Estimates for ideal, clean interfaces

[estimated r²SCAN+rVV10] NiAl(110) on Mo-ended SrMoO3(001) (cubic perovskite structure) (remark: this method has passed no lab check, and failed one on pairs that react): work of separation (WoS) = 1.87 J/m2
[estimated r²SCAN+rVV10] C2/m CoGe(001) on Fm-3m BaO(100) (remark: this method failed a lab check: work of separation): work of interfacial separation = 1.61 J/m2
[estimated r²SCAN+rVV10] cubic ZrRu(100)/rhombohedral NaRhO2(10-14) stack (remark: this method failed a lab check: work of separation): work of interfacial separation = 4.44 J/m2
[estimated r²SCAN+rVV10] P-43m Cu3TaSe4(110) on Fm-3m Li3Sb(110): work of interfacial separation = 0.98 J/m2
[estimated r²SCAN+rVV10] cubic Laves phase YPt2(111)/hexagonal Mg(0001) stack: work of interfacial separation = 2.98 J/m2
[estimated r²SCAN+rVV10] cubic PtAl(111)/tetragonal FePd(101) stack: work of interfacial separation = 3.37 J/m2
[estimated r²SCAN+rVV10] hexagonal PtSn(10-10)/cubic InP(100) stack (remark: this method failed a lab check: work of separation): work of interfacial separation = 1.69 J/m2
[estimated r²SCAN+rVV10] trigonal Sc2C(0001)/hexagonal WS2(0001) stack (remark: this method failed a lab check: work of separation): work of interfacial separation = 2.6 J/m2
[estimated r²SCAN+rVV10] P63/mmc CaIn2P2(10-10) on Pm-3m RbAu(110): work of interfacial separation = 0.69 J/m2
[estimated r²SCAN+rVV10] monoclinic CoGe(100)/cubic HfPdSn(100) stack (remark: this method failed a lab check: work of separation): work of interfacial separation = 2.73 J/m2
[estimated r²SCAN+rVV10] tetragonal YSi2(001)/tetragonal ZnGa2Te4(100) stack (remark: this method failed a lab check: work of separation): work of interfacial separation = 0.4 J/m2
[estimated r²SCAN+rVV10] orthorhombic Pd7Se4(100)/corundum-type Cr2O3(01-12) stack (remark: this method failed a lab check: work of separation): work of interfacial separation = 1.29 J/m2
[estimated r²SCAN+rVV10] Fm-3m NaCl(100) on Fm-3m KF(100): work of interfacial separation = 0.39 J/m2
[estimated r²SCAN+rVV10] hexagonal TaB2(10-11)/hexagonal close-packed Os(10-10) stack: work of interfacial separation = 4.92 J/m2
[estimated r²SCAN+rVV10] Y(0001) on a NaTaO3(001) substrate (remark: this method failed a lab check: a work of adhesion's change between two substrates): work of separation (WoS) = 1.92 J/m2
[estimated r²SCAN+rVV10] hexagonal Hf2S(0001)/rhombohedral Sb(0001) stack: work of interfacial separation = 1.79 J/m2